Values estimated by a neural network:

We ran ML-hybrid DFT (HSE06) on a substitutional F impurity at the O site in Au2(Se2O5)(SeO3)2 in C2/c, monoclinic (remark: further charges may be stable) and found that its transition level above valence band (+1/0) is 2.0 eV.